Compound  Space group  Functional  Hole mass (in the ab plane) [m_e]
ZnIn₂GeN₄  I-42m  ML-DFT (r2SCAN)  0.94
InLuLi2O2Te2  P4mm  ML-DFT (r2SCAN)  0.33
Li₁₆Nb₂ON₈  R-3  ML-DFT (r2SCAN)  4.6
K₃Al₂F₉  R-3c  ML-DFT (r2SCAN)  13.6
HgYSe₂H  P4/mmm  ML-r²SCAN+rVV10  0.45
K₃TcH₈  I-42m  ML-DFT (r2SCAN)  16.1
AuRh2HS4  P-6m2  ML-DFT (r2SCAN)  1.43
KNa₂AsO₄  I-42m  ML-DFT (r2SCAN)  6.7
Rb₃Re₂CH₁₀  P-3  ML-r²SCAN+rVV10  14.5
Ra4SeO3  P-4m2  ML-DFT (r2SCAN)  1.19
ordered CsGa₀.₅Al₀.₅Te₂  I-4  ML-r²SCAN+rVV10  0.93
KGaRuO4  P31c  ML-DFT (r2SCAN)  6.5
CuMn₂InO₄  P-3m1  ML-r²SCAN+U  2.91
Er₃ZnGaS₇  P6₃  ML-DFT (r2SCAN)  1.07
Hg₄Sb₂S₇  R-3m  ML-r²SCAN+rVV10  1.30
CdPtF6  P-31c  ML-r²SCAN+rVV10  8.5